Approximate values from a learned model for real and hypothetical materials

At the ML-HSE level, Ca2 Mg1 O5 Sn1 [I4/mcm] shows an electronic permittivity of 3.36.
According to ML-r²SCAN, ordered Rb0.25Na0.75PdRhO4 [P-1] has an electronic permittivity by r2SCAN of 8.4.
According to ML-r²SCAN and r²SCAN+rVV10, Al2 Mg1 Se4 [Cmmm] has an electronic permittivity of 5.94.
According to ML-HSE, As1 K1 O5 Pu1 [C2/c] has an electronic permittivity of 3.26.
At the ML-r²SCAN level, Be1 S3 Sr1 Te3 Zn1 [P-1] shows an electronic permittivity by r2SCAN of 8.6.
According to ML-r²SCAN, Ag2 Mo1 S4 [I-42m] has an electronic permittivity by r2SCAN of 6.53.
According to ML-r²SCAN, Ba5 N5 V1 [Pbcm] has an electronic permittivity of 6.74.
According to ML-r²SCAN, Pb7 S24 Ti8 Zn1 [Pm-3m] has an electronic permittivity by r2SCAN of 13.9.
At the ML-r²SCAN level, Al1 As3 In2 Se6 Zn6 [P21/c] shows an electronic permittivity by r2SCAN of 7.59.
At the ML-HSE level, ordered Ba0.5Sr0.5VSnO5 [P21/m] shows an electronic permittivity of 3.75.
At the ML-r²SCAN level, Fe1 O9 V3 [C2/c] shows an electronic permittivity by r2SCAN of 4.51.
At the ML-HSE level, ordered Sr0.5Ca0.5CuF4 [P-1] shows an electronic permittivity of 2.21.
According to ML-HSE, Bi1 Li1 Na2 [P63/mmc] has an electronic permittivity of 8.6.
At the ML-r²SCAN+U and HSE06 level, Cu1 F4 Mn1 [P-1] shows an electronic permittivity of 2.63.
According to ML-r²SCAN+U and HSE06, Al3 Mo3 O14 Pd2 [C2/c] has an electronic permittivity of 5.89.
According to ML-r²SCAN+U+rVV10 and HSE06, CoBaO3·H2O [P21/c] has an electronic permittivity of 3.39.